Rough figures, taken from calculations and perturbed at random

crystal; space group; system; functional; remark; result
monoclinic HfO2; P21/c; Ba on Hf's site next to Ti on Hf's site; approximate HSE06; "the host may rearrange around Ba_Hf–Ti_Hf(0); the host may rearrange around Ba_Hf(0)"; binding energy Eb for neutral defects (isolated defects minus complex) 1.34 eV
Si; -; Si–Ge defect pair (Si_i–Ge_Si); approximate HSE06; -; binding energy Eb for n-type limit, EF = Ec (isolated defects minus complex) 0.05 eV
2H-MoS2; -; Ti–P defect pair (Ti_Mo–P_S); approximate HSE06; P_S–Ti_Mo(-3) may not be converged; binding energy Eb for n-type limit, EF = Ec (isolated defects minus complex) -1.42 eV
HfZrO4; Pc; Ga on Hf's site next to W on Hf's site, an ordered alloy; approximate HSE06; "some electrons of Ga_Hf–W_Hf(-7) may be the host's own; Ga_Hf–W_Hf(-7) may not be converged; the host may rearrange around Ga_Hf–W_Hf(-7); some electrons of Ga_Hf(-3) may be the host's own; the host may rearrange around Ga_Hf(-3); some electrons of W_Hf(-4) may be the host's own; a level of Ga_Hf–W_Hf may be missing"; binding energy Eb for (Ga_Hf–W_Hf) (q = -7) formed from Ga_Hf (q = -3) + W_Hf (q = -4) (isolated defects minus complex) -0.31 eV